Estimated by a model fitted to DFT

film of tetragonal Zr5Te4(110) on orthorhombic CrB(111); surrogate r2SCAN+rVV10; separation work 1.7 J m-2
film of L21 Co2MnSn(100) on C49 ZrSi2(010); surrogate r2SCAN+rVV10; separation work 4.4 J m-2
film of hexagonal Ti(10-11) on foordite SnNb2O6(100); surrogate r2SCAN+rVV10 (remark: this method failed a lab check: work of separation); separation work 2.5 J m-2
film of orthorhombic Pt2Ge3(001) on cubic LaSn3(100); surrogate r2SCAN+rVV10; separation work 1.8 J m-2
film of hexagonal Hf(10-11) on cubic LaPd3(111); surrogate r2SCAN+rVV10; separation work 3.2 J m-2
film of monoclinic NbAs2(001) on β-MoTe2(001); surrogate r2SCAN+rVV10; separation work 1.3 J m-2
I4/mcm Mo5Ge3(110) on P-31m Ta2N(11-2-1); surrogate r2SCAN+rVV10; separation work 3.8 J m-2
film of face-centered cubic Pt(110) on cubic LuRh2(110); surrogate r2SCAN+rVV10; separation work 4.4 J m-2
film of tetragonal Cr5B3(112) on fluorite-type DyH2(111); surrogate r2SCAN+rVV10; separation work 3.2 J m-2
film of orthorhombic NbB(111) on hexagonal Tm(10-10); surrogate r2SCAN+rVV10; separation work 3.5 J m-2
I41/amd Sn(100) on Pm-3m TmMg(110); surrogate r2SCAN+rVV10; separation work 2.2 J m-2
film of orthorhombic RuAs2(010) on half-Heusler TmNiSb(110); surrogate r2SCAN+rVV10; separation work 1.9 J m-2
film of hexagonal NbSe2(0001) on α-NaFeO2-type KBiS2(11-20); surrogate r2SCAN+rVV10 (remark: this method failed a lab check: work of separation); separation work 0.4 J m-2
film of monoclinic CoGe(110) on rhombohedral RbSmO2(0001); surrogate r2SCAN+rVV10 (remark: this method failed a lab check: work of separation); separation work 0.5 J m-2
I41/amd YSi2(001) on Cmcm BaPdS2(010); surrogate r2SCAN+rVV10 (remark: this method failed a lab check: work of separation); separation work 0.6 J m-2
I4/mmm In(110) on Fm-3m ScAs(100); surrogate r2SCAN+rVV10; separation work 0.9 J m-2
film of cubic YMg(110) on orthorhombic SiSe2(110); surrogate r2SCAN+rVV10 (remark: this method failed a lab check: work of separation); separation work 1.8 J m-2
film of fcc Cu(111) on rhombohedral Ca2AsI(10-14); surrogate r2SCAN+rVV10 (remark: this method failed a lab check: work of separation); separation work 1.2 J m-2
film of tetragonal AlInAs2(100) [zincblende (110)] on cubic BaSnO3(100); surrogate r2SCAN+rVV10; separation work 1.7 J m-2
Ca(001)/Sn-terminated Ti2SnC(0001) stack; surrogate r2SCAN+rVV10 (remark: this method has passed no lab check, and failed one on pairs that react); ideal work of separation (W_sep) 2.2 J m-2
film of orthorhombic antiperovskite Ba3GeO(010) on triclinic HfZrO4(001) [baddeleyite (001)]; surrogate r2SCAN+rVV10; separation work 1.6 J m-2
film of pyroxene-type BiGaO3(001) on cubic Ge(110); surrogate r2SCAN+rVV10; separation work 1.2 J m-2
film of cubic ScAl3(100) on hexagonal BN(0001); surrogate r2SCAN+rVV10 (remark: this method failed a lab check: work of separation); separation work 0.3 J m-2
film of antifluorite Rh2P(100) on cubic TiC(100); surrogate r2SCAN+rVV10; separation work 3.6 J m-2